Estimates, from a fitted model

# ML-estimated highest zone-centre phonon frequency [cm-1]; ML-estimated coefficient of linear thermal expansion [ppm/K]
K2Ca2Cr3O12, 971 19.9
Zn4Se9Cr4Te, 288 10.1
Cu3ErS4, 354 11.3
Ba6Zr3Ga6Co3N16, 735 9.8
Nb2OCl8, 775 25.9
GdAg0.6B5.4, 1067 7.2
BaAl2NiO5, 928 9.6
Sr2Zn3Fe4WO14, 792 9.4
PbZn3InAlO7, 701 6.3
Sr2Hf2MgO7, 772 8.3
TaSBr3, 429 26.1
CaCoPSe4F, 549 14.4
ZrNb3, 211 8.2
CdAsHO4, 1805 9.5
Tb2.397Ni0.047Mn0.541O4, 654 8.8
CuNi2H4Cl2O4, 2587 14.6
MgCo2Si2O7, 1017 9.1
Mo0.7W0.3S2, 466 7.4
Mg2As1.74V0.26O7, 1021 6.7
EuPdGe2 (Cmcm, orthorhombic), 238 14.4
Ca2NiTeO6, 743 11.2
YbDyO3, 622 8.1
NORbTe, 1330 32.0
YbCo2Hf2, 226 10.5